Estimates, from a fitted model

For each compound: ML-estimated highest zone-centre phonon frequency [cm-1]; ML-estimated heat conductivity [W/(m K)]
Ti3InN, 590 6.6
As1.32Sb0.68O3, 810 1.78
Li4B9O9 (P-1, triclinic), 1500 6.1
Ca2Zn3Sb2S2 (I4/mmm, tetragonal), 300 1.64
Li6TiNi3Mo6O26, 930 2.28
Al0.08Ga0.92P, 420 30.6
YZn3P3, 340 4.01
NaMnNbO4, 790 2.06